Surrogate-model predictions

## CoO(100) with an AgIn5Se8(001) overlayer
ML-r2SCAN+rVV10 results
ideal work of separation: 0.77 J m-2

## P63/mmc Ti2GaN(0001) on Pm-3m NbIr3(111)
ML-r2SCAN+rVV10 results
ideal work of separation: 5.71 J m-2

## TaAs(103) with a K(110) overlayer
ML-r2SCAN+rVV10 results
ideal work of separation: 1.02 J m-2

## P21/c MoO2(10-1) on Fm-3m Rb2Se(111)
ML-r2SCAN+rVV10 results
remark: this method failed a lab check: work of separation
ideal work of separation: 0.5 J m-2

## YCu5(11-21) with a TbHg(111) overlayer
ML-r2SCAN+rVV10 results
ideal work of separation: 2.6 J m-2

## As(0001) with a PtSe2(0001) overlayer
ML-r2SCAN+rVV10 results
ideal work of separation: 0.46 J m-2

## R-3c Zr3O(0001) on R3m NiS(11-20)
ML-r2SCAN+rVV10 results
ideal work of separation: 4.04 J m-2

## TiSb2(112) with a ScPd3(110) overlayer
ML-r2SCAN+rVV10 results
ideal work of separation: 2.85 J m-2

## hexagonal NbN(10-12) with an Ir(100) overlayer
ML-r2SCAN+rVV10 results
ideal work of separation: 5.59 J m-2

## I4/mcm CoSn2(110) on I4/mmm MoSi2(110)
ML-r2SCAN+rVV10 results
ideal work of separation: 2.17 J m-2

## Im-3m Ta(110) on R-3m Bi3Se4(0001)
ML-r2SCAN+rVV10 results
ideal work of separation: 3.32 J m-2

## Fm-3m ScSb(100) on Pm-3m YPd3(110)
ML-r2SCAN+rVV10 results
ideal work of separation: 2.6 J m-2